Neural-network predictions for possibly hypothetical materials (not calculations)

Calculations on GaGeNaSe$_{4}$ (I$\bar{4}$, #82) with ML-r²SCAN+rVV10 yield a shear modulus of 10 GPa.
With ML-r2SCAN meta-GGA, we obtain for glassy As$_{37}$Ga$_{22}$Se$_{41}$ (remark: a learned potential made the glass) a static dielectric constant of 14.
With ML-r²SCAN with hybrid band edges, we obtain for amorphous SiSrO$_{3}$ on a GaN substrate (remark: a learned potential made the glass; this method failed a lab check) an electron barrier of 2.6 eV.
With ML-r²SCAN+rVV10 with HSE06 band edges, we obtain for I41md NbAs(001) on R-3c AlF3(01-12) (remark: this method failed a lab check) an electron barrier of 3.2 eV.